Surrogate-model predictions for materials that may not exist (not simulated directly)

At the ML-r2SCAN+rVV10 and r2SCAN level, Ca$_{2}$ZnSb$_{2}$ [Cmc2$_{1}$] shows a magnitude of the piezoelectric charge constant under hydrostatic pressure of 21.97 pC/N.
According to ML-r2SCAN+U and HSE06, NaLi$_{3}$Mn$_{8}$Si$_{4}$O$_{16}$ [P2$_{1}$2$_{1}$2$_{1}$] has a magnitude of the piezoelectric charge constant under hydrostatic pressure of 0.09 pC/N.
At the ML-r2SCAN+rVV10 and r2SCAN level, CaZnTeSe [I2$_{1}$2$_{1}$2$_{1}$] shows a magnitude of the piezoelectric charge constant under hydrostatic pressure of 0.08 pC/N.
According to ML-r2SCAN+rVV10 and r2SCAN, Ba$_{3}$CaCd$_{4}$Se$_{5}$S$_{6}$ [I$\bar{4}$] has a magnitude of the piezoelectric charge constant under hydrostatic pressure of 0.15 pC/N.
At the ML-DFT (r2SCAN) level, Ac$_{3}$Ge$_{15}$W$_{3}$N$_{29}$ [Amm2] shows a magnitude of the piezoelectric charge constant under hydrostatic pressure of 1.05 pC/N.
At the ML-DFT (r2SCAN) level, NaGe3NbO9 [P-6c2] shows a magnitude of the piezoelectric charge constant under hydrostatic pressure of 0.12 pC/N.
According to ML-r2SCAN+rVV10 and r2SCAN, BaGeS$_{2}$ [Pmc2$_{1}$] has a magnitude of the piezoelectric charge constant under hydrostatic pressure of 2.91 pC/N.
At the ML-DFT (r2SCAN) level, Ga$_{4}$P$_{2}$O$_{11}$ [Cm] shows a magnitude of the piezoelectric charge constant under hydrostatic pressure of 5.28 pC/N.
According to ML-r2SCAN+rVV10 and r2SCAN, La$_{2}$Ho$_{4}$Mg$_{2}$CdTe$_{4}$Se$_{8}$ [P2$_{1}$] has a magnitude of the piezoelectric charge constant under hydrostatic pressure of 1.42 pC/N.
At the ML-r2SCAN+rVV10 and r2SCAN level, Zn$_{3}$Al$_{2}$S$_{6}$ [R3] shows a magnitude of the piezoelectric charge constant under hydrostatic pressure of 0.72 pC/N.
According to ML-DFT (r2SCAN), Cu2TaNS2 [Imm2] has a magnitude of the piezoelectric charge constant under hydrostatic pressure of 1.43 pC/N.
At the ML-DFT (r2SCAN) level, KHfN$_{7}$ [P2$_{1}$2$_{1}$2$_{1}$] shows a magnitude of the piezoelectric charge constant under hydrostatic pressure of 0.04 pC/N.